bilayer Td-CrTe2 by ML-r2SCAN+rVV10 (remark: this method failed a lab check) -> work of separation 0.509 J/m²
bilayer ScAsS4 by ML-r2SCAN+rVV10 (remark: this method failed a lab check) -> work of separation 0.239 J/m²
stack of two SnAs₂Te₄ monolayers by ML-r2SCAN+rVV10 (remark: this method failed a lab check) -> work of separation 0.342 J/m²
bilayer AuGaS3 by ML-r2SCAN+rVV10 (remark: this method failed a lab check) -> work of separation 0.268 J/m²
stack of two LaOI monolayers by ML-r2SCAN+rVV10 (remark: this method failed a lab check) -> work of separation 0.257 J/m²
bilayer Bi3Se4 by ML-r2SCAN+rVV10 (remark: this method failed a lab check) -> work of separation 0.315 J/m²
stack of two VLiSb₂S₆ monolayers by ML-r2SCAN+rVV10 (remark: this method failed a lab check) -> work of separation 0.307 J/m²
stack of two CaPS₃ monolayers by ML-r2SCAN+rVV10 (remark: this method failed a lab check) -> work of separation 0.203 J/m²
stack of two ZrTeI monolayers by ML-r2SCAN+rVV10 (remark: this method failed a lab check) -> work of separation 0.275 J/m²
bilayer NbPdTe5 by ML-r2SCAN+rVV10 (remark: this method failed a lab check) -> work of separation 0.357 J/m²
bilayer TaSe4Br by ML-r2SCAN+rVV10 (remark: this method failed a lab check) -> work of separation 0.275 J/m²
stack of two CuF(OH) monolayers by ML-r2SCAN+rVV10 (remark: this method failed a lab check) -> work of separation 0.862 J/m²
bilayer CoI by ML-r2SCAN+rVV10 (remark: this method failed a lab check) -> work of separation 0.259 J/m²
bilayer BiSbTe3 by ML-r2SCAN+rVV10 (remark: this method failed a lab check) -> work of separation 0.308 J/m²
stack of two ThOI₂ monolayers by ML-r2SCAN+rVV10 (remark: this method failed a lab check) -> work of separation 0.240 J/m²
stack of two Cd₂BiSe₂ monolayers by ML-r2SCAN+rVV10 (remark: this method failed a lab check) -> work of separation 0.358 J/m²
stack of two ZnAl₂S₄ monolayers by ML-r2SCAN+rVV10 (remark: this method failed a lab check) -> work of separation 0.449 J/m²
bilayer GeTa by ML-r2SCAN+rVV10 (remark: this method failed a lab check) -> work of separation 0.424 J/m²
stack of two MnTe monolayers by ML-r2SCAN+rVV10 (remark: this method failed a lab check) -> work of separation 0.318 J/m²
stack of two InSe₂Cl₂ monolayers by ML-r2SCAN+rVV10 (remark: this method failed a lab check) -> work of separation 0.223 J/m²
bilayer LiAlP2S6 by ML-r2SCAN+rVV10 (remark: this method failed a lab check) -> work of separation 0.230 J/m²
stack of two TaCoTe₃ monolayers by ML-r2SCAN+rVV10 (remark: this method failed a lab check) -> work of separation 0.339 J/m²
stack of two InC₃NH₄I monolayers by ML-r2SCAN+rVV10 (remark: this method failed a lab check) -> work of separation 0.217 J/m²
stack of two Li₂MoS₄ monolayers by ML-r2SCAN+rVV10 (remark: this method failed a lab check) -> work of separation 0.193 J/m²
bilayer LaBr3 by ML-r2SCAN+rVV10 (remark: this method failed a lab check) -> work of separation 0.286 J/m²
stack of two GaGeTe monolayers by ML-r2SCAN+rVV10 (remark: this method failed a lab check) -> work of separation 0.251 J/m²
stack of two RhNiTe₄ monolayers by ML-r2SCAN+rVV10 (remark: this method failed a lab check) -> work of separation 0.743 J/m²
bilayer ThTe2 by ML-r2SCAN+rVV10 (remark: this method failed a lab check) -> work of separation 0.255 J/m²
stack of two InSiS₃ monolayers by ML-r2SCAN+rVV10 (remark: this method failed a lab check) -> work of separation 0.242 J/m²
stack of two CoCl₂O₃Br₂ monolayers by ML-r2SCAN+rVV10 (remark: this method failed a lab check) -> work of separation 0.233 J/m²
stack of two Hg₃BiSe₄Br monolayers by ML-r2SCAN+rVV10 (remark: this method failed a lab check) -> work of separation 0.390 J/m²
bilayer CsSiBr3 by ML-r2SCAN+rVV10 (remark: this method failed a lab check) -> work of separation 0.214 J/m²